Compound	Symmetry	System	Functional	Remark	Result
Y2AuAl8 (10-1)	P2/m	-	ML-r²SCAN	-	work function 4.0 eV
ML PbI2/Os(0001)	-	-	ML-r²SCAN+rVV10 with HSE06 band edges	this method failed a lab check	electron barrier 0.2 eV
BaCu2GeS4	P3_121	temperature: 300 K	ML-r²SCAN	-	isotopically pure lattice thermal conductivity 1.9 W/(m K)
ThMoB4	Cmmm	(010) surface	ML-r²SCAN	-	surface energy 2.3 J/m²
LaGe on AlGaSb2(001)	-	-	ML-r²SCAN with HSE06 band edges	this method failed a lab check	electron barrier 0.2 eV
Fe4Co	I4/m	(210) surface	ML-r²SCAN+rVV10	-	surface energy 3.0 J/m²
ZrTi2Se6 (001)	C2/m	-	ML-optB88-vdW	-	surface energy 0.1 J/m²
Ca2LaIr8Pd2Pt4Au4	I4/mmm	-	ML-r²SCAN	-	shear modulus 67 GPa
SiTa2S4	Immm	-	ML-optB86b-vdW	-	predicted band gap 0.0 eV
Cs4RbSnP3 (11-3)	P2_1/c	from the bulk band edges	ML-HSE	-	ionization energy 2.2 eV
La6SbS5 (111)	C2/m	-	ML-RPBE	-	adsorption energy of H by RPBE -0.2 eV
PbV4Te8	R3m	-	ML-r²SCAN	-	plasma frequency 1.2 eV
GdB2/AlGaN2(0001) Schottky contact	-	-	ML-r²SCAN	-	interface energy 0.0 J/m²
a-La0.5Si0.5O1.27N0.32/Ge gate stack	-	-	ML-r²SCAN with hybrid band edges	a learned potential made the glass; this method failed a lab check	electron barrier 2.9 eV
a-Si0.164B0.233N0.603:H (27 at.% H, mass density 1.727 g cm⁻³)	-	-	ML-r²SCAN+rVV10	a learned potential made the glass	Young's modulus 69 GPa
BaIr2P4	I4/mmm	(110) surface	ML-GGA-PBEsol	-	work function 2.8 eV